La(0001) (P6₃/mmc)/Sb₂S₃(100) (Pnma) interface
functional: ML-r2SCAN+rVV10
remark: this method failed a lab check
work of separation: 2.96 J/m²

Fd-3m PrPt2(110) on Pm-3n Cr3Si(110)
functional: ML-r2SCAN+rVV10
remark: this method failed a lab check
work of separation: 4.30 J/m²

Au(111) (Fm-3m)/MgB₄(101) (Pnma) interface
functional: ML-r2SCAN+rVV10
remark: this method failed a lab check
work of separation: 2.30 J/m²

K₃Sb(0001) (P6₃/mmc)/MoO₃(100) (Pnma) interface
functional: ML-r2SCAN+rVV10
remark: this method failed a lab check
work of separation: 1.06 J/m²